KTlF4 (Immm) by ML-r2SCAN meta-GGA => average volume per atom 17.3 A^3/atom
NbCr2Ni9 (P-42m) by ML-r2SCAN meta-GGA => spectral reflectance R(λ) at 650 nm 63.6 %
ScBF (Pnma) by ML-r2SCAN meta-GGA (remark: probably metallic, and in good metals electrons carry most of the heat) => lower limit of lattice thermal conductivity 1.83 W/m·K
NaPt2Se3S3 (P1) by ML-r2SCAN+rVV10 => ΔHf (incl. SOC) -0.51 eV per atom